Estimated by a model fitted to DFT

Compound	Symmetry	System	Functional	Remark	Result
α-quartz SiO2	-	F_i-Li_i complex	ML-estimated HSE06	shallow levels aren't counted	transition level above valence band (0/-2) 7.61 eV
silicon	-	palladium on the silicon site paired with substitutional sulfur on the silicon sublattice	ML-predicted HSE06	shallow levels aren't counted	transition level for +2/+1 relative to the VBM 0.24 eV
cubic BAs	F-43m	nearest-neighbour pair of Si on the B sublattice and one Cl atom in place of a host As atom	ML-HSE06	shallow levels aren't counted	position of the 0/-1 level above the VBM 1.73 eV
cubic AlAs	-	Na in place of one Al atom paired with a Nb atom occupying an Al site	surrogate HSE06	shallow levels aren't counted	-1/-2 level relative to the VBM 1.82 eV
molybdenite (MoS2)	P63/mmc	Hf_Mo-Mg_Mo pair	estimated HSE06	shallow levels aren't counted	thermodynamic 0/-1 level above the valence band 0.04 eV
zinc-blende GaSb	-	Ga substituting for Sb adjacent to substitutional Mo on the Ga site	ML-predicted HSE06	shallow levels aren't counted	position of the 0/-1 level above the VBM 0.13 eV
diamond-cubic Ge	Fd-3m	Ru_Ge substitutional defect in the first coordination shell of the C interstitial	ML-estimated HSE06	shallow levels aren't counted	ε(+1/0) referenced to the valence band edge 0.33 eV
HfZrO4	Pc	first-neighbour pair formed by Ca substituting for Hf and one Na atom in place of a host Zr atom, an ordered alloy	estimated HSE06	shallow levels aren't counted	ε(+1/0) above the valence band maximum 0.68 eV
MgO	Fm-3m	extra, interstitial C atom beside S substituting for O	surrogate HSE06	shallow levels aren't counted	transition level for 0/-1 relative to the VBM 4.8 eV
c-In2O3	-	complex of a B_In substitution and substitutional Be on the In sublattice	ML-estimated HSE06	shallow levels aren't counted	(+1/0) level measured from the valence band maximum 1.09 eV
4H-SiC	-	first-neighbour pair formed by substitutional F on the C site and one Zn atom in place of a host Si atom	ML-HSE06	shallow levels aren't counted	(+1/-1) level measured from the valence band maximum 1.96 eV
monoclinic ZrO2	P21/c	vacancy on the O site paired with a Na atom at an interstitial site	estimated HSE06	shallow levels aren't counted	+3/+1 charge-state transition energy above the VBM 3.49 eV
sapphire (Al2O3)	-	extra K atom between lattice sites immediately neighbouring W on the Al sublattice	estimated HSE06	shallow levels aren't counted	transition level above valence band (+2/+1) 4.73 eV
InGaZnO4	P2/m	V_Zn defect and a single Co interstitial side by side, an ordered alloy	ML-estimated HSE06	shallow levels aren't counted	thermodynamic +1/0 level above the valence band 1.29 eV
rutile GeO2	-	one Zr atom in place of a host Ge atom with one Al atom in place of a host Ge atom as its nearest neighbour	surrogate HSE06	shallow levels aren't counted	0/-1 charge-state transition energy above the VBM 0.33 eV
BN	F-43m	P on N's site next to Sn on B's site	ML-HSE06	shallow levels aren't counted	+1/-1 ionization level above the VBM 4.77 eV
HfSiO4	I41/amd	Ge on Hf's site next to Re on Si's site	surrogate HSE06	shallow levels aren't counted	transition level above valence band (-2/-3) 6.1 eV
In0.5Ga0.5As, with In and Ga in alternate (001) planes (the real alloy is mostly random)	-	Ti_Ga-V_Ga complex	surrogate HSE06	shallow levels aren't counted	transition level for 0/-1 relative to the VBM 0.06 eV
β-Ga2O3	C2/m	complex of Mo on the Ga sublattice and the Si-on-O substitution at nearest-neighbour separation	ML-estimated HSE06	shallow levels aren't counted	+2/+1 thermodynamic level (from VBM) 2.1 eV
wurtzite GaN	-	Ca_Ga-Co_i complex	surrogate HSE06	shallow levels aren't counted	ε(+1/0) − E_V 1.95 eV
ferroelectric orthorhombic HfO2	-	complex of a B_Hf substitution and a tungsten atom occupying a hafnium site	ML-estimated HSE06	shallow levels aren't counted	thermodynamic -5/-6 level above the valence band 5.76 eV
hexagonal La2O3	-	interstitial Co next to interstitial H	ML-estimated HSE06	shallow levels aren't counted	-1/-2 level relative to the VBM 4.87 eV
rutile TiO2	P42/mnm	Sc_Ti-F_i pair	ML-estimated HSE06	shallow levels aren't counted	0/-1 thermodynamic level (from VBM) 0.72 eV
fluorite CaF2	-	Cl_F-Sr_Ca pair	ML-predicted HSE06	shallow levels aren't counted	E(+1/0) − E_VBM 1.93 eV